Estimates for ideal, clean interfaces

According to estimated r²SCAN+rVV10, the Nb (111)/ThNi₂ (101̄0) interface has a separation work of 5.01 J m⁻². At the estimated r²SCAN+rVV10 level, the LaSb (100)/BaNb₄O₆ (001) interface shows a separation work of 0.93 J m⁻². At the estimated r²SCAN+rVV10 level, the YPt₂ (110)/ScB₁₂ (110) interface shows a separation work of 4.04 J m⁻². At the estimated r²SCAN+rVV10 level, the RuB₂ (001)/Mo (100) interface shows a separation work of 4.4 J m⁻². According to estimated r²SCAN+rVV10, the LaGa₂ (101̄2)/Sn (100) interface has a separation work of 1.72 J m⁻². At the estimated r²SCAN+rVV10 level, the Fe (110)/Sr₃GeO (001) interface (remark: this method failed a lab check: work of separation) shows a separation work of 1.25 J m⁻². According to estimated r²SCAN+rVV10, Pm-3m TiIr3(100) on I4/mmm Sr2TiO4(001) (remark: this method failed a lab check: work of separation) has a separation work of 2.05 J m⁻². At the estimated r²SCAN+rVV10 level, the Ta (110)/OsAl₂ (001) interface (remark: this method failed a lab check: work of separation) shows a separation work of 3.78 J m⁻².